ML estimates for known or invented materials.

When Li2Ga2TeSe3 (space group C2) is calculated with ML-r2SCAN+rVV10, the bulk elastic modulus is 38 GPa.
When Ni(001) in contact with W5Si3(101) (W5Si3 type) is calculated with ML-r2SCAN+rVV10 (remark: this method failed a lab check), the work of interfacial separation per unit area is 4.7 J/m2.
We ran ML-HSE on amorphous Al21.1Ti10.2Si2.6Ta2.6O63.6 (remark: a learned potential made the glass) and found that its estimated Eg (with band tails) is 4.4 eV.
We ran an ML model of a learned potential on amorphous gallium-silicon-arsenic-tellurium-selenium (10 at.% Ga, 4 at.% Si, 18 at.% As, 21 at.% Te and 47 at.% Se) and found that its mass density is 4.6 g/cm^3.
When proustite Ag3AsS3(11-20) on cubic YNiBi(110), coincidence cell 3 is calculated with ML-r2SCAN+rVV10 with HSE06 band edges, the valence band offset ΔEv (positive if lower in YNiBi) is -0.9 eV.
When Mo substituting for As in AlAsO4 (aluminum arsenate) (space group No. 152) (growth conditions giving the lowest defect formation energy) is calculated with ML-r2SCAN with HSE06 band edges (remark: further charges may be stable), the defect formation energy at mid-gap is 0.5 eV.
When ZrTaN3 (space group No. 8) is calculated with ML-r²SCAN, the estimated band gap is 1.2 eV.
When Mg2RuAl3 (space group P63/mmc) is calculated with ML-GGA-PBEsol, the resistivity ρ at 300 K is 24 μΩ·cm.
We ran ML-GGA-PBEsol on a (001) slab of Ba4Y4Sb2P3 (space group No. 6) and found that its work function Φ is 2.2 eV.
We ran ML-r2SCAN+rVV10 on C12H9BrN2O2S (space group No. 2) and found that its effective hole mass is 8 m₀.
We ran ML-r²SCAN on CaSn3S4 (space group No. 6) and found that its r2SCAN high-frequency relative permittivity is 12.
When Sr3Nb3Mo2O15 (space group P4/m) is calculated with ML-optB86b-vdW, the formation energy is -2.8 eV/atom.
We ran ML-r²SCAN on Sc5TiS5 (space group No. 12) and found that its bulk elastic modulus is 94 GPa.
We ran ML-r2SCAN with hybrid band edges on the GaN/Mg0.7Zr0.3O0.95N0.24 interface (remark: a learned potential made the glass; this method failed a lab check) and found that its conduction band offset ΔEc (positive if lower in GaN) is 1.0 eV.
When bcc Mo(110) deposited on hexagonal Si3N4(10-10) is calculated with ML-r2SCAN+rVV10 (remark: this method failed a lab check), the interface separation energy is 3.3 J/m2.
We ran ML-r2SCAN+rVV10 on Bi(0001) in contact with ZnWO4(010) (wolframite type) (remark: this method failed a lab check) and found that its work of interfacial separation per unit area is 0.4 J/m2.
We ran ML-r2SCAN and r2SCAN+rVV10 on Ba2LaGaS5 (space group No. 36) and found that its high-frequency dielectric constant ε∞ is 5.2.
We ran ML-r2SCAN with HSE06 band edges on Pr substituting for Li in Li6Hf2O7 (space group No. 15) (growth conditions giving the lowest defect formation energy) (remark: further charges may be stable) and found that its defect formation energy at mid-gap is -0.5 eV.
We ran ML-HSE on a vacancy on the S sublattice in Sb2SeS2 (space group No. 166) (remark: further charges may be stable) and found that its trap level Et − Ev (+/0) is 0.8 eV.
When LaTmAsO (space group P4/nmm) is calculated with ML-r²SCAN, the ħω_p is 3.1 eV.
When Mn2WO6 (space group No. 150) is calculated with ML-r2SCAN+U (remark: without LO-TO splitting), the maximum zone-center phonon frequency (no LO-TO splitting) is 808 cm-1.
We ran ML-r2SCAN+rVV10 on CdZnTeSe (space group No. 24) (T/K = 300) and found that its κ_lat without phonon-isotope scattering is 5 W/mK.
When La3Sb2S (space group Immm) is calculated with ML-r2SCAN+rVV10, the bulk elastic modulus is 65 GPa.
We ran ML-r²SCAN on the (112) surface of La2Mg15Al3Ga7 (space group I4/mmm) and found that its work function Φ is 3.6 eV.
We ran ML-r2SCAN+rVV10 with HSE06 band edges on tetragonal TiAl(110) on a cubic InSb(110) substrate, coincidence cell 2 (remark: this method failed a lab check) and found that its electron injection barrier is -0.2 eV.
We ran ML-r2SCAN and r2SCAN+rVV10 on Ag2In2GeS6 (space group No. 9) and found that its high-frequency dielectric constant ε∞ is 6.0.
We ran ML-r²SCAN on a (100) slab of Ca3W2O9 (space group No. 132) (from the bulk band edges) and found that its ionization potential (IP) is 6.8 eV.
We ran ML-r²SCAN on a pair of Ca_Au and Au_Ca antisite defects in CaAuGa6 (space group No. 123) (charge: 0) and found that its swap energy ΔE_swap for two nearby atoms is 2.2 eV.
We ran ML-r²SCAN on GdAlNb2O6 (space group Ima2) and found that its formation energy is -3.1 eV/atom.
We ran ML-HSE on FeIrIn4 (space group P4/m) and found that its estimated band gap is 0.0 eV.
When C12H8CoN4 (space group C2/c) is calculated with ML-r2SCAN+rVV10, the effective hole mass is 9 m₀.
We ran ML-r²SCAN on CrSi on top of diamond(100) and found that its interfacial energy per unit area (γ_int) is 4.1 J/m2.